Estimated by a model fitted to DFT

surrogate r²SCAN predicts that N migration by the vacancy mechanism in HfO2 (P21/c) (monoclinic, on O's site, paired with a vacancy of O, charge +1) has a migration barrier of 2.25 eV.
surrogate HSE predicts that Ba on Zr's site next to Mg on Zr's site in HfZrO4 (Pc) (an ordered alloy) has a binding energy (positive if they attract) (Ba_Zr(0) + Mg_Zr(+1) → Ba_Zr–Mg_Zr(+1)) of 1.69 eV.
ML-predicted HSE predicts that Ag migration by the interstitial mechanism in Ga2O3 (C2/m) (β-phase, charge +2) has a migration barrier of 0.36 eV.
ML-predicted HSE predicts that interstitial oxygen next to a scandium-for-zirconium substitution (O_i–Sc_Zr) in monoclinic zirconia (remark: shallow levels aren't counted) has a transition level below conduction band (0/-1) of 3.91 eV.
estimated r²SCAN predicts that silicon-vacancy-assisted migration of silicon-site gold in 4H-silicon carbide (q = +1) has a migration barrier of 4.16 eV.
surrogate HSE predicts that interstitial chromium next to a strontium-for-silicon substitution (Cr_i–Sr_Si) in α-quartz silica has a binding energy (positive if they attract) (Sr_Si(-2) + Cr_i(0) → Sr_Si–Cr_i(-2)) of 0.87 eV.
ML-HSE predicts that Mg on Ga's site next to interstitial C in zinc-blende GaAs (F-43m) (remark: shallow levels aren't counted) has a transition level above valence band (+1/0) of 0.38 eV.
ML-HSE gives a vacancy of Al next to interstitial Mn in alpha-Al2O3 (R-3c) a binding energy (positive if they attract) (between neutral defects) of 10.42 eV.
ML-predicted HSE gives a lanthanum vacancy defect next to a magnesium-for-lanthanum substitution (Vac_La–Mg_La) in A-lanthanum oxide (remark: shallow levels aren't counted) a transition level above valence band (-2/-4) of 1.83 eV.
ML-predicted HSE predicts that a niobium-for-gallium substitution next to a cadmium-for-gallium substitution (Nb_Ga–Cd_Ga) in wurtzite gallium nitride has a binding energy (positive if they attract) (Cd_Ga(-1) + Nb_Ga(+2) → Cd_Ga–Nb_Ga(+1)) of 1.13 eV.
ML-predicted HSE gives a boron vacancy defect next to an antimony-for-boron substitution (Vac_B–Sb_B) in h-boron nitride a binding energy (positive if they attract) (Sb_B(+1) + v_B(-1) → Sb_B–v_B(0)) of 4.02 eV.
surrogate HSE gives interstitial chlorine next to a fluorine-for-oxygen substitution (Cl_i–F_O) in B4 zinc oxide a binding energy (positive if they attract) (between neutral defects) of -0.47 eV.
ML-estimated r²SCAN predicts that bromine diffusing interstitially in diamond-cubic carbon (q = +3) has a migration barrier of 5.56 eV.
estimated HSE gives interstitial beryllium next to a carbon-for-silicon substitution (Be_i–C_Si) in beta-silicon nitride (remark: shallow levels aren't counted) a transition level above valence band (-3/-4) of 5.41 eV.
surrogate r²SCAN gives hydrogen diffusing interstitially in rhombohedral lanthanum aluminate (q = -1) a migration barrier of 0.94 eV.
ML-HSE predicts that interstitial fluorine next to bromine on a lattice site (F_i–Br_Ge) in α-germanium has a binding energy (positive if they attract) (between neutral defects) of 1.47 eV.
ML-estimated HSE predicts that palladium diffusing interstitially in bulk 2H-tungsten disulfide (q = 0) has a migration barrier of 0.8 eV.
estimated HSE predicts that interstitial nickel next to interstitial fluorine (Ni_i–F_i) in diamond cubic silicon (#227) has a binding energy (positive if they attract) (F_i(+1) + Ni_i(0) → F_i–Ni_i(+1)) of 0.21 eV.
surrogate HSE predicts that Hf migration by the interstitial mechanism in AlN (P63mc) (wurtzite, charge 0) has a migration barrier of 1.92 eV.
ML-estimated HSE predicts that tungsten diffusing interstitially in bixbyite indium oxide (q = +2) has a migration barrier of 1.86 eV.
surrogate HSE predicts that interstitial N next to interstitial N in rutile SnO2 (P42/mnm) has a binding energy (positive if they attract) (N_i(0) + N_i(0) → N_i–N_i(0)) of 1.91 eV.
surrogate HSE gives interstitial sulfur next to a germanium-for-molybdenum substitution (S_i–Ge_Mo) in molybdenite (molybdenum disulfide) (#194) a binding energy (positive if they attract) (between neutral defects) of 1.6 eV.
ML-estimated HSE predicts that tin diffusing interstitially in zinc-blende ZnSe (q = +2) has a migration barrier of 1 eV.